A fitted model's guesses for possibly hypothetical materials (not calculations).

With ML-r2SCAN+rVV10, we obtain for a CaCN₂(011̄2)/ThSe(100) stack (remark: this method failed a lab check) an interfacial work of separation of 0.74 J m-2. With ML-r2SCAN+rVV10, we obtain for a Te₂SO₇(010)/Ag₂SO₄(111) stack (remark: this method failed a lab check) an interfacial work of separation of 0.30 J m-2. With ML-r2SCAN+rVV10, we obtain for a Pt(111)/NdPt₂(100) stack (remark: this method failed a lab check) an interfacial work of separation of 3.89 J m-2. With ML-r2SCAN+rVV10, we obtain for a NdGa₂(101̄1)/cubic CdS(110) stack, fit 2 (remark: this method failed a lab check) an interfacial work of separation of 1.32 J m-2. With ML-r2SCAN+rVV10, we obtain for a hexagonal CuAlO₂(101̄0)/TiO₂(101) (P4₂/mnm) stack (remark: this method failed a lab check) an interfacial work of separation of 1.18 J m-2. With ML-r2SCAN+rVV10, we obtain for a CaMoO₄(101)/CdTe(110) stack (remark: this method failed a lab check) an interfacial work of separation of 0.34 J m-2. With ML-r2SCAN+rVV10, we obtain for a RuSb₂(110)/HgSnF₆(011̄2) (R3̄) stack (remark: this method failed a lab check) an interfacial work of separation of 0.81 J m-2. With ML-r2SCAN+rVV10, we obtain for a WN(101̄0)/AlGaAs₂(100) [zincblende (110)] stack (remark: this method failed a lab check) an interfacial work of separation of 0.68 J m-2. Calculations on a CoSn(101̄0)/ZnTiO₃(101̄4) stack with ML-r2SCAN+rVV10 (remark: this method failed a lab check) yield an interfacial work of separation of 1.18 J m-2. Calculations on P-6m2 MoC(11-20) on P-3m1 Ni2In3(0001) with ML-r2SCAN+rVV10 (remark: this method failed a lab check) yield an interfacial work of separation of 2.77 J m-2. With ML-r2SCAN+rVV10, we obtain for a MgTi₂O₅(001)/BaWO₄(001) stack (remark: this method failed a lab check) an interfacial work of separation of 0.97 J m-2. Calculations on a Ta₂Si(112)/trigonal La₂O₃(0001) stack with ML-r2SCAN+rVV10 (remark: this method failed a lab check) yield an interfacial work of separation of 1.98 J m-2. With ML-r2SCAN+rVV10, we obtain for a bcc W(110)/TaON(111) stack (remark: this method failed a lab check) an interfacial work of separation of 2.98 J m-2. Calculations on a HfTe₂(0001)/SnO(001) stack with ML-r2SCAN+rVV10 (remark: this method failed a lab check) yield an interfacial work of separation of 0.28 J m-2. With ML-r2SCAN+rVV10, we obtain for P-421c Pd4Se(100) on Cmcm InI(010) (remark: this method failed a lab check) an interfacial work of separation of 1.74 J m-2. With ML-r2SCAN+rVV10, we obtain for a cubic CdSe(111)A/TiPtGe(110) stack, fit 2 (remark: this method failed a lab check) an interfacial work of separation of 1.68 J m-2. With ML-r2SCAN+rVV10, we obtain for Pna21 MgGeN2(010) on Ibam SiS2(110), fit 2 (remark: this method failed a lab check) an interfacial work of separation of 0.28 J m-2. Calculations on a SnO₂(101)/Sr₃GaN₃(0001) stack with ML-r2SCAN+rVV10 (remark: this method failed a lab check) yield an interfacial work of separation of 1.91 J m-2. Calculations on a FeCo(110)/NiTiO₃(101̄1) stack with ML-r2SCAN+rVV10 (remark: this method failed a lab check) yield an interfacial work of separation of 1.86 J m-2. Calculations on I-42d AgInTe2(001) on P63/mmc BN(0001), fit 2 with ML-r2SCAN+rVV10 (remark: this method failed a lab check) yield an interfacial work of separation of 0.19 J m-2. With ML-r2SCAN+rVV10, we obtain for a Pt(111)/CsICl₂(112̄0) stack (remark: this method failed a lab check) an interfacial work of separation of 0.99 J m-2. With ML-r2SCAN+rVV10, we obtain for a MgPSe₃(0001)/Si(110) stack (remark: this method failed a lab check) an interfacial work of separation of 0.50 J m-2. With ML-r2SCAN+rVV10, we obtain for a NaTmS₂(101̄4)/SrCN₂(011̄2) stack (remark: this method failed a lab check) an interfacial work of separation of 0.74 J m-2. Calculations on a Zn₃Mo₂O₉(101)/KHgF₃(100) stack, fit 4 with ML-r2SCAN+rVV10 (remark: this method failed a lab check) yield an interfacial work of separation of 1.01 J m-2. Calculations on a SiSe₂(110)/TaMoN(001) stack with ML-r2SCAN+rVV10 (remark: this method failed a lab check) yield an interfacial work of separation of 0.57 J m-2. Calculations on a CuAlSe₂(101)/SiO₂(100) (P4₁2₁2) stack with ML-r2SCAN+rVV10 (remark: this method failed a lab check) yield an interfacial work of separation of 1.86 J m-2. Calculations on a MoSe₂(0001)/BaAg₂(011) stack with ML-r2SCAN+rVV10 (remark: this method failed a lab check) yield an interfacial work of separation of 0.76 J m-2. Calculations on P63/mmc AuSn(0001) on Pnnm FeP2(001) with ML-r2SCAN+rVV10 (remark: this method failed a lab check) yield an interfacial work of separation of 2.15 J m-2. Calculations on a GaGeTe(0001)/Ag₃AsS₄(010) stack with ML-r2SCAN+rVV10 (remark: this method failed a lab check) yield an interfacial work of separation of 0.26 J m-2. With ML-r2SCAN+rVV10, we obtain for a Bi₂Te₂Se(0001)/NbRu(101) stack (remark: this method failed a lab check) an interfacial work of separation of 1.72 J m-2. Calculations on an Ag₂SiS₃(001)/Ca₄As₂O(001) stack with ML-r2SCAN+rVV10 (remark: this method failed a lab check) yield an interfacial work of separation of 0.93 J m-2. Calculations on a BaAg₂(121)/CoCr₂O₄(110) stack with ML-r2SCAN+rVV10 (remark: this method failed a lab check) yield an interfacial work of separation of 1.74 J m-2.